Estimates for ideal, clean interfaces

Formula & Theory & Remark & Ideal work of separation [J/m^2] \\
\hline
film of P4/nmm ZrSiSe (001) on Fd3̄m C (111) & ML-r²SCAN+rVV10 & this method failed a lab check: work of separation & 1.73 \\